* Ba$_{2}$Fe$_{3}$Cu$_{6}$Ni$_{6}$W$_{3}$ [P31m]: ML-DFT (r2SCAN) reflectance (λ = 550 nm) 55.7 %
* Ti4AgZn5 [P4/mmm]: ML-DFT (r2SCAN) reflectance (λ = 550 nm) 52.3 %
* Ba$_{3}$Sn$_{2}$Sb$_{2}$ [I$\bar{4}$2m]: ML-r²SCAN+rVV10 reflectance (λ = 550 nm) 39.0 %
* BaCu$_{4}$SnP$_{2}$ [P4/mmm]: ML-DFT (r2SCAN) reflectance (λ = 550 nm) 41.8 %